Estimates, from a fitted model

# ML-estimated formation enthalpy [eV/atom]; ML-estimated point of fusion [K]; ML-estimated volume per atom [Å³]
Mg2C (Pnma), -0.04, 1778, 13.49
HgSb₄Te₈, -0.13, 760, 31.5
HoLuO2F2, -4.18, 2209, 12.82
Nb₃HBr₁₆, -0.86, 446, 31.1
MnCe₂O₃ (Immm, No. 71), -3.14, 2281, 14.88
TaLiAs₂, -0.49, 1286, 20.8
PdYbCo₂, -0.33, 1377, 15.24
Tb₂SbO₂F₅, -3.51, 1269, 14.13